Output of a DFT surrogate for possibly hypothetical materials (not first-principles results):

When interstitial H in La2Mo2O9 (space group P-1, #2) is calculated with ML-r²SCAN with HSE06 band edges (remark: further charges may be stable), the (+1/0) charge transition level below the CBM is 1.10 eV.